# Approximate values from a learned model for materials that may not exist

Compound & Symmetry & Case & Theory & Remark & Result \\
\hline
LiBeAs & P4/nmm & (001) surface & ML-r2SCAN & - & VBM depth below vacuum 3.18 eV \\
Ti5Sn3 on BeTe(001) & - & - & ML-r2SCAN & - & interface energy E$_{int}$ 0.50 J/m^2 \\
SnSiO$_{4}$ & I4$_{1}$md, no. 109 & Sb substituting for Si & ML-DD-RSH-CAM & further charges may be stable & (+/0) charge transition level above the VBM 5.08 eV \\
HfMo$_{2}$ in contact with AlN(0001) & - & - & ML-r²SCAN with HSE06 band edges & this method failed a lab check & barrier height Φ$_{Bn}$ 3.05 eV \\
H$_{13}$PdC$_{8}$Br$_{2}$N$_{3}$O$_{4}$ & C2/m, no. 12 & - & ML-r²SCAN+rVV10 & - & m$_{e}$* 4.6 m0 \\
amorphous (Al$_{2}$O$_{3}$)$_{0.52}$(Ga$_{2}$O$_{3}$)$_{0.34}$(Ta$_{2}$O$_{5}$)$_{0.14}$ & - & - & ML-r²SCAN+rVV10 & a learned potential made the glass & ρ 4.83 g/cc \\
InLuAg$_{2}$O$_{4}$ & P$\bar{3}$m1, no. 164 & O vacancy defect & ML-HSE06 & further charges may be stable & (+/0) charge transition level above the VBM 1.29 eV \\
PbF$_{2}$(111)/cubic PbTiO$_{3}$(100) interface & - & - & ML-r²SCAN+rVV10 with HSE06 band edges & - & valence-band offset (PbF$_{2}$ minus PbTiO$_{3}$) -1.20 eV \\
MgMn4Hg2GeSe5 & Cmc21 & (110) surface & ML-r²SCAN+rVV10 & - & VBM depth below vacuum 5.25 eV \\
GePt$_{2}$Ag$_{4}$ & P4$_{2}$/mnm, no. 136 & - & ML-r2SCAN & - & shear modulus G 33.0 GPa \\
Ac1 B1 Ba1 O4 & Pnma & barium diffusion via vacancies, ion charge: 2, path: the easiest & ML-HSE06 on a learned potential's paths & - & E$_{mig}$ 1.51 eV \\
La4Mg3S9 & Pnma & - & ML-r2SCAN & - & hole effective mass m$_{h}$* 1.07 m0 \\